A fitted model's guesses for known or invented materials

Crystal  Symmetry  Case  Theory  Ionization energy [eV]
AgGaGeS₄ (silver gallium germanium sulfide)  P1, triclinic  (122) surface, from the bulk band edges  ML-r2SCAN+rVV10  6.57
BaS (barium monosulfide)  Fm3̄m, cubic  (100) surface, from the bulk band edges  ML-r2SCAN meta-GGA  4.58
Y₂FeHfO₆(010) surface  P2₁/c, monoclinic  from the bulk band edges  ML-r2SCAN+U  4.89
Na₂FeBr₄(110) surface  Cmmm, orthorhombic  from the bulk band edges  ML-r2SCAN+U  5.75
Sr₃GdSb₃(010) surface  Cc, monoclinic  from the bulk band edges  ML-HSE06 hybrid DFT  3.79
AgRaPO₄(100) surface  P1̄, triclinic  from the bulk band edges  ML-HSE06 hybrid DFT  6.30
dolomite-type SrMg(CO₃)₂(0001) surface  -  from the bulk band edges  ML-HSE06 hybrid DFT  6.99
ordered Hg₀.₅Mg₀.₅Te(110) surface  Pmc2₁, orthorhombic  from the bulk band edges  ML-r2SCAN meta-GGA  5.55
Nb₂O₅ (diniobium pentoxide)  C2/c, monoclinic  (110) surface, from the bulk band edges  ML-HSE06 hybrid DFT  7.76
Sr₂PdGe₂O₇(110) surface  P4̄2₁m, tetragonal  from the bulk band edges  ML-HSE06 hybrid DFT  5.97
Hf₂(ThN₂)N₂(011̄1) surface  P3̄m1, trigonal  from the bulk band edges  ML-HSE06 hybrid DFT  4.34
Y(SeO₃)F(100) surface  P1̄, triclinic  from the bulk band edges  ML-r2SCAN meta-GGA  7.52
Ba₅Sn₂As₆(110) surface  Pbam, orthorhombic  from the bulk band edges  ML-r2SCAN+rVV10  2.18
Sc₄N₂Te₂Se(201̄) surface  C2/m, monoclinic  from the bulk band edges  ML-HSE06 hybrid DFT  5.01
SiP₂Se₆(011̄2) surface  R3, rhombohedral  from the bulk band edges  ML-r2SCAN meta-GGA  5.97
Na₃Y₂USe₆(021) surface  C2/m, monoclinic  from the bulk band edges  ML-r2SCAN+rVV10  3.31
AgNiVO₄(111̄) surface  P1̄, triclinic  from the bulk band edges  ML-HSE06 hybrid DFT  7.13
W₄B₄Se₁₁S(101̄1) surface  P3̄m1, trigonal  from the bulk band edges  ML-HSE06 hybrid DFT  5.44
RbInGe₄Se₈(100) surface  P1̄, triclinic  from the bulk band edges  ML-r2SCAN+rVV10  5.32
Ag₂BO₂F(010) surface  Cmcm, orthorhombic  from the bulk band edges  ML-HSE06 hybrid DFT  7.00
PaO₂F(0001) surface  P3m1, trigonal  from the bulk band edges  ML-HSE06 hybrid DFT  8.95
C₂H₂ClN₃(131) surface  Pca2₁, orthorhombic  from the bulk band edges  ML-r2SCAN+rVV10  7.04
CsMnI₃ (cesium manganese triiodide)  P6₃/mmc, hexagonal  (101̄0) surface, from the bulk band edges  ML-HSE06 hybrid DFT  5.64
Tl2NaCrF6  P4mm  (103) surface, from the bulk band edges  ML-HSE06 hybrid DFT  7.02